Estimated by a model fitted to DFT

Crystal	System	Theory	Pair binding energy (Fermi level at the host's own trapped hole's level, isolated defects minus complex) [eV]
baddeleyite-type HfO₂	defect pair of a W-on-Hf substitution and a Na interstitial defect (W_Hf–Naᵢ)	ML-DFT-HSE06	-0.21